Estimates, from a fitted model

Ho6Ba3Mn2O16 is known to have a room-temperature ML-estimated enthalpy of formation of -3.3 eV per atom.
BaMn7S12 is known to have a room-temperature ML-estimated highest optical mode frequency of 500 cm⁻¹.
In0.6Al0.4Se is known to have a room-temperature ML-estimated elastic constant C33 of 92 GPa.
Te3Ni3Sb4 is known to have a room-temperature ML-estimated thermal conductivity k of 44.4 W/(m K).
MgCo6Sb6 is known to have a room-temperature ML-estimated volume per atom of 16.76 Å³.
ScGa5S3 is known to have a room-temperature ML-estimated phononic thermal conductivity of 4.4 W m⁻¹ K⁻¹.
SiNi0.8Mn0.2H24C6N6F6 is known to have a room-temperature ML-estimated volume per atom of 8.14 Å³.
neodymium dioxide is known to have a room-temperature ML-estimated thermal conductivity k of 8.4 W/(m K).